Estimated by a model fitted to DFT

{"formula": "zinc-blende GaAs", "case": "Ga vacancy adjacent to one Br atom in place of a host As atom", "xc": "ML-predicted HSE06", "remark": "shallow levels aren't counted", "thermodynamic +1/0 level above the valence band [eV]": 0.09}
{"formula": "4H-SiC", "case": "Sn_C substitution beside Ge on the Si site", "xc": "ML-estimated HSE06", "remark": "shallow levels aren't counted", "position of the +1/0 level above the VBM [eV]": 0.75}
{"formula": "beta-Si3N4", "sg": "P63/m", "case": "nearest-neighbor pair of a vacant N site and Na in place of one Si atom", "xc": "ML-predicted HSE06", "remark": "shallow levels aren't counted", "transition level above valence band (-2/-4) [eV]": 5.1}
{"formula": "rutile GeO2", "sg": "P42/mnm", "case": "complex of Se substituting for O and a H interstitial", "xc": "surrogate HSE06", "remark": "shallow levels aren't counted", "+2/+1 level relative to the VBM [eV]": 0.57}
{"formula": "monoclinic HfO2", "case": "Si-on-Hf substitution paired with Cu at a site normally held by Hf at nearest-neighbour distance", "xc": "ML-estimated HSE06", "remark": "shallow levels aren't counted", "thermodynamic charge transition level (0/-1) from the valence band [eV]": 0.99}
{"formula": "sapphire (Al2O3)", "case": "I_O-O_Al pair", "xc": "surrogate HSE06", "remark": "shallow levels aren't counted", "transition level above valence band (-4/-5) [eV]": 7.61}
{"formula": "hexagonal BN", "case": "C_N-Hf_B pair", "xc": "ML-predicted HSE06", "remark": "shallow levels aren't counted", "transition level above valence band (+1/0) [eV]": 0.81}
{"formula": "tetragonal rutile SnO2", "case": "S occupying one O site in the first coordination shell of the C-on-O substitution", "xc": "ML-HSE06", "remark": "shallow levels aren't counted", "position of the +2/0 level above the VBM [eV]": 2.56}
{"formula": "zinc-blende GaSb", "sg": "F-43m", "case": "O_Sb-Cl_i complex", "xc": "surrogate HSE06", "remark": "shallow levels aren't counted", "transition level above valence band (+2/0) [eV]": 0.04}
{"formula": "baddeleyite (ZrO2)", "case": "zirconium vacancy next to a vacancy on the zirconium site", "xc": "estimated HSE06", "remark": "shallow levels aren't counted", "transition level above valence band (-1/-2) [eV]": 1.79}
{"formula": "HfZrO4", "sg": "Pc", "case": "Ga on Hf's site next to La on Hf's site, an ordered alloy", "xc": "ML-predicted HSE06", "remark": "shallow levels aren't counted", "thermodynamic 0/-2 level above the valence band [eV]": 1.28}
{"formula": "cubic Y2O3", "sg": "Ia-3", "case": "Te substituting for O with Zn at a site normally held by Y as its nearest neighbour", "xc": "surrogate HSE06", "remark": "shallow levels aren't counted", "transition level above valence band (+5/+3) [eV]": 0.18}